Estimates from a network trained on simulations for known or invented materials (not first-principles results).

1. BeAl₂O₄(010) with a CoPt(001) overlayer: ML-r2SCAN+rVV10 with HSE06 band edges (remark: this method failed a lab check) n-SBH 3.75 eV
2. a-Sc₀.₇Y₀.₃O₁.₅/GaN stack: ML-r2SCAN with hybrid band edges (remark: a learned potential made the glass; this method failed a lab check) band offset CBM(Sc₀.₇Y₀.₃O₁.₅) − CBM(GaN) 1.61 eV
3. CaSiO₃ (calcium metasilicate) (No. 15), diffusion of interstitial Ca, ion charge: 2, path: the easiest: ML-HSE06 on a learned potential's paths barrier height for migration 0.94 eV
4. Ag₃Ga₃Hf (102) (No. 123): ML-r2SCAN surface formation energy 0.98 J/m²
5. K3LiU3ZnN8 (R-3m): ML-r2SCAN me* 4.6 m_e
6. MgSSe (Se fraction 0.1875)/In₀.₈₁₂₅Al₀.₁₈₇₅As₀.₉₃₇₅P₀.₀₆₂₅, coherently strained to (001)-oriented InAs₀.₆₂₅P₀.₃₇₅: ML-HSE06+SOC (remark: this method failed a lab check) band offset VBM(MgS₀.₈₁₂₅Se₀.₁₈₇₅) − VBM(In₀.₈₁₂₅Al₀.₁₈₇₅As₀.₉₃₇₅P₀.₀₆₂₅) -1.82 eV
7. Ba3NiO4 (Pbam), (201) surface: ML-r2SCAN surface formation energy 0.61 J/m²
8. In₅LaPd (113) (No. 123): ML-r2SCAN+rVV10 electron work function 3.92 eV
9. AgBS₂ (No. 166), B_Ag: ML-HSE06 (remark: further charges may be stable) E(+1/0) - E_VBM 0.94 eV
10. LiOs (221) (No. 221): ML-r2SCAN surface formation energy 1.26 J/m²
11. Ba₂MgWO₆(110) with a LaRu₂(100) overlayer: ML-r2SCAN+rVV10 with HSE06 band edges (remark: this method failed a lab check) n-SBH 0.31 eV
12. MoAs (I41md): ML-r2SCAN plasma frequency ωp 4.07 eV
13. NH4Cu(HSeO3)2Cl (Pnma), (100) surface, from the bulk band edges: ML-HSE06 ionization potential (IP) 7.59 eV
14. O₂₄PdZn₂₃ (No. 2): ML-r2SCAN+U modulus of elasticity in shear 46.1 GPa
15. amorphous Co-Fe-Si (31 at.% Fe and 21 at.% Si, balance Co): ML-r2SCAN (remark: a learned potential made the glass) formation energy E_f -0.10 eV per atom
16. NaSbO3/KTaO3 on NaTaO3(001): an ML model of a dielectric-dependent hybrid+SOC (remark: this method failed a lab check) band offset VBM(NaSbO₃) − VBM(KTaO₃) -0.61 eV
17. Al₃Sn₃V₂ (No. 71): ML-r2SCAN plasma frequency ωp 2.83 eV
18. Al(111)/Sr-ended SrHfO₃(010): ML-r2SCAN+rVV10 with HSE06 band edges n-SBH 1.41 eV
19. CuPt₂Sc₄ (10-11) (No. 166): ML-r2SCAN electron work function 3.12 eV
20. Rh(001)/MoB(112): ML-r2SCAN+rVV10 (remark: this method failed a lab check) W_sep 5.09 J/m²
21. NiWO₄(120) with a WC(10-10) overlayer: ML-r2SCAN+rVV10 with HSE06 band edges (remark: this method failed a lab check) n-SBH 1.46 eV
22. CdMg₂O₈V₂ (No. 136): ML-r2SCAN me* 7.2 m_e
23. KSr(CO₃)F (potassium strontium carbonate fluoride) (No. 187), Li_Sr: an ML model of the study of a defect (r2SCAN+rVV10, against HSE06's band edges) (remark: further charges may be stable) mid-gap defect formation energy in the most favourable chemical-potential limit 0.18 eV
24. Ba₃Cr₂S₆ (No. 167), temp. 300 K: ML-r2SCAN isotopically pure lattice thermal conductivity 2.14 W m-1 K-1
25. Cd4SiO4(TeO3)Br2 (P21/m): ML-r2SCAN+U+rVV10 me* 0.67 m_e
26. CaNpO₆V (No. 14), vacancy-mediated vanadium self-diffusion, ion charge: 3, path: the easiest: ML-r2SCAN on a learned potential's paths barrier height for migration 2.37 eV
27. Li5BS4 (Pmmn), interstitial Li, in the growth that favours it most: ML-r2SCAN with HSE06 band edges (remark: further charges may be stable) defect formation energy at mid-gap 0.89 eV
28. ZnCdSe (Zn fraction 0.375)/In₀.₇₅Al₀.₂₅As₀.₃₇₅P₀.₆₂₅, coherently strained to (001)-oriented InP: ML-HSE06+SOC (remark: this method failed a lab check) band offset CBM(In₀.₇₅Al₀.₂₅As₀.₃₇₅P₀.₆₂₅) − CBM(Zn₀.₃₇₅Cd₀.₆₂₅Se) 0.31 eV
29. SrTl(100)/LaRu₂(110) stack: ML-r2SCAN+rVV10 (remark: this method failed a lab check) W_sep 2.41 J/m²
30. Cl₁₁CuFe₂HTl₃ (No. 10): ML-r2SCAN+rVV10 me* 10.0 m_e
31. CuMoNiO₅ (No. 15): ML-r2SCAN (remark: without LO-TO splitting) highest optical phonon frequency at Γ 881 cm^-1
32. Au₂Pd₅W (No. 139): ML-r2SCAN E_f -0.04 eV per atom